Calculated results with some random noise added

approximate HSE gives Y_Hf–Ti_Hf in ferroelectric orthorhombic hafnium(IV) oxide a (-2/-3) triple acceptor level above the valence band of 5.09 eV.